Machine-learning estimates, not calculations

[estimated r²SCAN+rVV10] NiGe(101) [Pnma]/NiSi(001) [Pnma]: work of separation per unit area = 3.25 J/m²
[estimated r²SCAN+rVV10] Bi₁₂SiO₂₀(100) [I23]/Sr₃SiO(010) [Pnma]: work of separation per unit area = 1.63 J/m²
[estimated r²SCAN+rVV10] Ru(10-10) [P6₃/mmc]/MoSi₂(101) [I4/mmm]: work of separation per unit area = 5.16 J/m²
[estimated r²SCAN+rVV10] P63/mmc Ti2GaC(0001) on R-3m PtCoO2(0001): work of separation per unit area = 7.29 J/m²
[estimated r²SCAN+rVV10] V₃B₄(001) [Immm]/Nb₄N₅(001) [I4/m]: work of separation per unit area = 5.75 J/m²
[estimated r²SCAN+rVV10] Hf₂S(0001) [P6₃/mmc]/TaN(10-11) [P-62m]: work of separation per unit area = 4.55 J/m²
[estimated r²SCAN+rVV10] AgYTe₂(001) [P-42₁m]/Bi₁₂GeO₂₀(100) [I23]: work of separation per unit area = 0.61 J/m²
[estimated r²SCAN+rVV10] interface between Ta(110) and Mo₂N(001) (anti-anatase type) (remark: this method has passed no lab check, and failed one on pairs that react): interface separation energy = 4.5 J/m²
[estimated r²SCAN+rVV10] NbP(103) [I4₁md]/HgIn(01-12) [R-3m]: work of separation per unit area = 1.31 J/m²
[estimated r²SCAN+rVV10] VTc(111) [Pm-3m]/V(110) [Im-3m]: work of separation per unit area = 5.17 J/m²
[estimated r²SCAN+rVV10] NbB₂(0001) [P6/mmm]/LuIr₂(111) [Fd-3m]: work of separation per unit area = 6.07 J/m²
[estimated r²SCAN+rVV10] Ir(110) [Fm-3m]/Fe₂O₃(01-12) [R-3c] (remark: this method failed a lab check: work of separation): work of separation per unit area = 2.25 J/m²